Output of a DFT surrogate for real and hypothetical materials:

We ran ML-RPBE on the (10-14) surface of GaZrN2 (R-3m) and found that its adsorption energy of H2O by RPBE is -0.5 eV.

We ran ML-RPBE on a (211) slab of AlFe4Ti5 (P4/mmm, No. 123) and found that its adsorption energy of H by RPBE is -0.9 eV.

When a (201) slab of Mo8Ta3W (P1, No. 1) is calculated with an ML model of the study of adsorption in HSE06 (starting from r2SCAN+rVV10's structures), the adsorption energy of O by HSE06 is -2.0 eV.

When a (010) slab of Hf4LiN5 (Immm, No. 71) is calculated with ML-RPBE, the adsorption energy of OH by RPBE is -1.5 eV.

When a (010) slab of BeCuLa7Pt7Y7 (P1, No. 1) is calculated with ML-RPBE, the adsorption energy of H by RPBE is -0.7 eV.

When the (121) surface of TaAu4 (I4/m) is calculated with an ML model of the study of adsorption in HSE06+D4 (starting from r2SCAN's structures), the adsorption energy of H by HSE06+D4 is -0.4 eV.

We ran ML-r²SCAN on a (001) slab of NNbV (P4/nmm, No. 129) and found that its adsorption energy of O by r2SCAN is 0.1 eV.

When a (123) slab of Ga8Gd3Pd3 (Immm, No. 71) is calculated with ML-r²SCAN, the adsorption energy of H by r2SCAN is -0.4 eV.

We ran ML-r²SCAN on the (110) surface of PdSc (Pm-3m) and found that its adsorption energy of S by r2SCAN is -2.9 eV.

When a (001) slab of SiW (P4/nmm, No. 129) is calculated with ML-RPBE, the adsorption energy of C by RPBE is 1.8 eV.

When the (100) surface of La8FeAg2 (C2/m) is calculated with ML-RPBE, the adsorption energy of O by RPBE is -3.0 eV.

We ran ML-RPBE on a (001) slab of TiZn2 (I4/mmm, No. 139) and found that its adsorption energy of Cl by RPBE is -1.1 eV.

When a (110) slab of Ni2Sc4Y (P42/mnm, No. 136) is calculated with ML-RPBE, the adsorption energy of S by RPBE is -3.5 eV.

When a (021) slab of PbPt2Sb (Pmmn, No. 59) is calculated with an ML model of the study of adsorption in HSE06 (starting from r2SCAN's structures), the adsorption energy of OH by HSE06 is 0.6 eV.

When a (311) slab of Cr2Rh (Fd-3m, No. 227) is calculated with ML-r²SCAN, the adsorption energy of CO by r2SCAN is -2.8 eV.

We ran ML-RPBE on the (11-20) surface of YSc6S8 (R-3) and found that its adsorption energy of CO by RPBE is -1.1 eV.

We ran ML-r²SCAN on a (100) slab of CaCu2 (I41/amd, No. 141) and found that its adsorption energy of H2O by r2SCAN is -0.8 eV.

We ran ML-r²SCAN on a (211) slab of HoPd3Te4 (Pm-3n, No. 223) and found that its adsorption energy of NH3 by r2SCAN is -1.2 eV.

When a (10-10) slab of Bi2RhSc6 (P-62m, No. 189) is calculated with an ML model of the study of adsorption in HSE06+D4 (starting from r2SCAN's structures), the adsorption energy of OH by HSE06+D4 is -3.0 eV.

We ran ML-r²SCAN on the (01-12) surface of GaAl4 (P-3m1) and found that its adsorption energy of H by r2SCAN is 0.0 eV.

We ran ML-RPBE on a (100) slab of BFeGe3Re3 (Pm, No. 6) and found that its adsorption energy of CO by RPBE is -1.5 eV.

When a (010) slab of Ge2Zr (Cmcm, No. 63) is calculated with an ML model of the study of adsorption in HSE06+D4 (starting from r2SCAN's structures), the adsorption energy of NH3 by HSE06+D4 is -0.9 eV.

When a (011) slab of HfO5Sc2 (Pnma, No. 62) is calculated with ML-RPBE, the adsorption energy of HCOO by RPBE is 0.0 eV.

When the (111) surface of Ti3Cr20B6 (Fm-3m) is calculated with ML-r²SCAN, the adsorption energy of Cl by r2SCAN is -2.7 eV.